Neural-network predictions

Calculations on LiFe₂Ru₁₄Rh₇ [No. 166] with ML-DFT (r2SCAN) yield a modulus of elasticity in shear of 139 GPa.
With ML-DFT (r2SCAN), we obtain for Ba₂DyNa₄O₈ [No. 65] a modulus of elasticity in shear of 32.5 GPa.
Calculations on Na₅NiSbPd₂Se₁₁ [No. 119] with ML-r2SCAN+rVV10 yield a modulus of elasticity in shear of 13.3 GPa.
Calculations on Sn₄C [No. 166] with ML-DFT (r2SCAN) yield a modulus of elasticity in shear of 31.7 GPa.
With ML-DFT (r2SCAN), we obtain for Cl2Ti4N3 [P-3m1] a modulus of elasticity in shear of 36.3 GPa.
With ML-r2SCAN+rVV10, we obtain for KLaNi2Bi2O2 [P4/nmm] a modulus of elasticity in shear of 24.4 GPa.
Calculations on Pd₅ZnAl₄ [No. 123] with ML-DFT (r2SCAN) yield a modulus of elasticity in shear of 52 GPa.
With ML-DFT (r2SCAN), we obtain for Y₂AgSn [No. 225] a modulus of elasticity in shear of 27.5 GPa.
Calculations on Mn₁₀Al₁₆Zn₃₃Fe₃Ni₃ [No. 1] with ML-DFT (r2SCAN) yield a modulus of elasticity in shear of 53 GPa.
With ML-DFT (r2SCAN), we obtain for Ba₃AsO₂N₂H [No. 62] a modulus of elasticity in shear of 30.3 GPa.
Calculations on Hf3NbC3N [Pm-3m] with ML-DFT (r2SCAN) yield a modulus of elasticity in shear of 208 GPa.
With ML-r2SCAN+rVV10, we obtain for MoTcTe [F-43m] a modulus of elasticity in shear of 43.0 GPa.
With ML-DFT (r2SCAN), we obtain for Ti7Sn4 [Pm] a modulus of elasticity in shear of 51 GPa.
Calculations on CaAu10Zn2 [Fmmm] with ML-DFT (r2SCAN) yield a modulus of elasticity in shear of 19.9 GPa.
Calculations on Nb₂Ga₉Cd [No. 123] with ML-DFT (r2SCAN) yield a modulus of elasticity in shear of 35.3 GPa.
With ML-DFT (r2SCAN), we obtain for ScBiHf₂O₇ [No. 4] a modulus of elasticity in shear of 77 GPa.
With ML-r2SCAN+rVV10, we obtain for AuInS₂ [No. 72] a modulus of elasticity in shear of 12.7 GPa.
With ML-r2SCAN+rVV10, we obtain for KHgP [No. 216] a modulus of elasticity in shear of 19.5 GPa.
Calculations on MgLa₂PtO₅ [No. 127] with ML-DFT (r2SCAN) yield a modulus of elasticity in shear of 55 GPa.
Calculations on K4SiO4 [P-421c] with ML-DFT (r2SCAN) yield a modulus of elasticity in shear of 16.2 GPa.
With ML-DFT (r2SCAN), we obtain for BaCa₈Ta₄Hf₁₆Cu₆Te₁₂Se [No. 123] a modulus of elasticity in shear of 36.9 GPa.
With ML-DFT (r2SCAN), we obtain for FePt₂Ge₄ [No. 166] a modulus of elasticity in shear of 37.8 GPa.
With ML-DFT (r2SCAN), we obtain for La₃Al₃In₇Ge₁₂ [No. 156] a modulus of elasticity in shear of 31.4 GPa.
Calculations on Ta₁₀Al₆B [No. 162] with ML-DFT (r2SCAN) yield a modulus of elasticity in shear of 113 GPa.
Calculations on ZnGaCN3 [Cc] with ML-r2SCAN+rVV10 yield a modulus of elasticity in shear of 54 GPa.
With ML-DFT (r2SCAN), we obtain for YNiGe [No. 194] a modulus of elasticity in shear of 46.7 GPa.
Calculations on La₂O₂S [No. 139] with ML-DFT (r2SCAN) yield a modulus of elasticity in shear of 36.9 GPa.
Calculations on Au₂O(TeO₃)₂ [No. 32] with ML-r2SCAN+rVV10 yield a modulus of elasticity in shear of 25.4 GPa.
With ML-DFT (r2SCAN), we obtain for Ba₃Tb₂O₅Br₂ [No. 139] a modulus of elasticity in shear of 31.3 GPa.
With ML-DFT (r2SCAN), we obtain for SrMgAl [No. 8] a modulus of elasticity in shear of 22.9 GPa.
With ML-DFT (r2SCAN), we obtain for MgCdSn [No. 189] a modulus of elasticity in shear of 11.9 GPa.
Calculations on BaAg₆Au₆ [No. 71] with ML-DFT (r2SCAN) yield a modulus of elasticity in shear of 24.7 GPa.